Surrogate-model predictions

ML-estimated r2SCAN predicts that migration of interstitial Be in ZrSiO4 (I41/amd) (zircon-type, charge +2) has a diffusion barrier of 0.41 eV.

ML-estimated HSE06 predicts that a vacancy of O next to interstitial Ni in β-Ga2O3 (C2/m) has a defect-pair binding energy for v_O(0) + Ni_i(+1) → v_O–Ni_i(+1) of 0.61 eV.

ML-predicted r2SCAN gives the +1 state of interstitial Br atoms in Cu2O (cuprite) a migration energy of 0.37 eV.

ML-HSE06 predicts that Si on Zr's site next to interstitial Li in HfZrO4 (Pc) (an ordered alloy) has a binding energy (positive if they attract) (between neutral defects) of 1.14 eV.

ML-estimated HSE06 predicts that Ba on Ga's site next to Si on Ga's site in CuAu-I ordered InGaAs2 (P-4m2) (an ordered alloy) has an equilibrium binding energy at the valence band's top of 0.11 eV.

estimated HSE06 predicts that the Zn_C-N_i pair in 4H-SiC has a pair binding energy at total charge 0 of 1.9 eV.

ML-estimated HSE06 gives a complex of a Be_Ge substitution and interstitial Co in rutile GeO2 (P42/mnm) a binding energy (positive if they attract) (Be_Ge(0) + Co_i(+2) → Be_Ge–Co_i(+2)) of 2.34 eV.

ML-r2SCAN predicts that vacancy-mediated Fe_Ge (V_Ge partner), q = -2 in germanium has a migration energy of 1.17 eV.